Machine-learning estimates for materials that may not exist.

Formula & Space group & Method & Remark & Result \\
\hline
CuMgMo2O8 & C2 & ML-DD-r2SCANH with spin-orbit coupling & - & lowest direct band-to-band transition energy minus band gap in DD-r2SCANH 0.049 eV \\
Mo(110) deposited on matlockite-structured BiOCl(001) & - & ML-r2SCAN+rVV10 & this method failed a lab check & interfacial work of adhesion (bounded above by 2γ of the metal) 0.76 J/m2 \\
Fm-3m Rh(111) on P63/mmc Sr(0001) & - & ML-r2SCAN+rVV10 & - & interfacial contact potential 2.43 eV \\
La$_3$Co$_2$PtSn$_3$ & No. 189 & ML-DFT-r2SCAN & - & mass density 8.71 g/cc \\
Ag$_2$Al$_2$Se$_3$O & No. 5 & ML-r2SCAN+rVV10 & - & cohesive energy E$_c$ including the spin-orbit interaction 4.10 eV per atom \\
Bi$_2$HgS$_4$ & No. 12 & ML-r2SCAN+rVV10 & - & highest Γ-point LO phonon wavenumber 341 cm⁻¹ \\
KHo(SiO$_3$)$_2$ & No. 15 & ML-DFT-HSE06 & 4f levels left out & predicted E$_g$ (direct) 6.81 eV \\
Na$_3$Co$_7$AgRhF$_{24}$ & No. 5 & ML-r2SCAN+U & - & mean-field transition temperature T$_{MF}$ 88 K \\